{"compound": "LiNpCl6", "space_group": "C2/m", "method": "ML-r2SCAN+rVV10 shifted to the HSE06 gap", "linear absorption coefficient (direct transitions, 589 nm) [per μm]": 0.0}
{"compound": "SrSn5Se6", "space_group": "C2/m", "method": "ML-r2SCAN shifted to the HSE06 gap with spin–orbit coupling", "linear absorption coefficient (direct transitions, 589 nm) [per μm]": 60.2}
{"compound": "triclinic MgGaAlTeSe3", "space_group": "P1", "method": "ML-r2SCAN+rVV10 shifted to the HSE06 gap", "linear absorption coefficient (direct transitions, 589 nm) [per μm]": 0.0}
{"compound": "K6CaS4", "space_group": "P63mc", "method": "ML-r2SCAN+rVV10 shifted to the HSE06 gap", "linear absorption coefficient (direct transitions, 589 nm) [per μm]": 0.0}
{"compound": "triclinic P30H36Sc2O4", "space_group": "P-1", "method": "ML-r2SCAN+rVV10 shifted to the HSE06 gap", "linear absorption coefficient (direct transitions, 589 nm) [per μm]": 0.0}
{"compound": "monoclinic C8H22Cl6N2Pb", "space_group": "P2_1/c", "method": "ML-r2SCAN shifted to the HSE06 gap with spin–orbit coupling", "linear absorption coefficient (direct transitions, 589 nm) [per μm]": 0.0}
{"compound": "tetragonal K2PuI2Cl4", "space_group": "P4/m", "method": "ML-r2SCAN+rVV10 shifted to the HSE06 gap", "linear absorption coefficient (direct transitions, 589 nm) [per μm]": 3.0}
{"compound": "BiYF6", "space_group": "R-3", "method": "ML-r2SCAN shifted to the HSE06 gap with spin–orbit coupling", "linear absorption coefficient (direct transitions, 589 nm) [per μm]": 0.0}
{"compound": "monoclinic Ca3Al2Ge2PbO12", "space_group": "C2/c", "method": "ML-r2SCAN shifted to the HSE06 gap", "linear absorption coefficient (direct transitions, 589 nm) [per μm]": 0.0}
{"compound": "triclinic GdV2BrO6", "space_group": "P-1", "method": "ML-r2SCAN shifted to the HSE06 gap", "linear absorption coefficient (direct transitions, 589 nm) [per μm]": 0.0}
{"compound": "monoclinic chromium magnesium oxide (CrMg5O12)", "space_group": "C2", "method": "ML-r2SCAN+U shifted to the HSE06 gap", "linear absorption coefficient (direct transitions, 589 nm) [per μm]": 0.0}
{"compound": "monoclinic Li2SiSe2S", "space_group": "C2/m", "method": "ML-r2SCAN+rVV10 shifted to the HSE06 gap", "linear absorption coefficient (direct transitions, 589 nm) [per μm]": 0.0}